Predictions of a model fitted to DFT for possibly hypothetical materials.

With ML-r²SCAN on a learned potential's paths, we obtain for interstitial Au (Au<sub>i</sub>) diffusion in AuSn (space group P6<sub>3</sub>/mmc) (path: the easiest) a barrier height for migration of 0.40 eV. Calculations on Ca vacancy diffusion in scheelite CaCrO<sub>4</sub> (ion charge: 2, path: the easiest) with ML-r²SCAN on a learned potential's paths yield a barrier height for migration of 1.99 eV. Calculations on Si vacancy diffusion in Ca<sub>2</sub>Si<sub>2</sub>As<sub>3</sub>P (space group C2) (ion charge: 2, path: the easiest) with ML-r²SCAN on a learned potential's paths yield a barrier height for migration of 0.71 eV. With ML-r²SCAN on a learned potential's paths, we obtain for Ca vacancy diffusion in CaPdMg<sub>2</sub> (space group Cmcm) (path: the easiest) a barrier height for migration of 0.74 eV.